| Formula | Symmetry | System | Theory | Remark | Result |
|---|---|---|---|---|---|
| Zn3Cd9Te4Se8 | Fmm2 | - | ML-r²SCAN and r²SCAN+rVV10 | - | ε(0) 10.5 |
| orthorhombic NaAg2F3 | Pmmn | - | ML-r2SCAN | without LO-TO splitting | top zone-centre optical mode 350 cm-1 |
| rhombohedral NiSiCu2O6 | R3 | - | ML-r²SCAN+U | without LO-TO splitting | top zone-centre optical mode 708 cm-1 |
| amorphous Te57Zr26Sn11Al6 oxide | - | - | ML-r2SCAN | a learned potential made the glass | zero-frequency dielectric constant 17.3 |
| triclinic CaLa4Co2 | P-1 | - | ML-r2SCAN | - | resistivity ρ at 300 K 153 μΩ-cm |
| amorphous Al0.7Ba0.3O1.16N0.13 on GaN | - | - | ML-r²SCAN with hybrid band edges | a learned potential made the glass; this method failed a lab check | ΔEc (insulator relative to the semiconductor) 2.01 eV |
| Ti8TaV15O56 | R3 | - | ML-r2SCAN | - | bulk modulus B0 45.9 GPa |
| hexagonal ZnSe (zinc(II) selenide) | P63mc | (10-10) surface plane, from the bulk band edges | ML-HSE06 | - | IP 6.37 eV |